crystal  space group  method  remark  result
crystalline Au3Cu on an a-HfO2 substrate  -  ML-r2SCAN meta-GGA  a learned potential made the glass; this method failed a lab check  eWF 4.88 eV
Rb2(H6SeO6)(SO4)  P2_1/c  ML-HSE06 hybrid DFT  -  estimated band gap 6.51 eV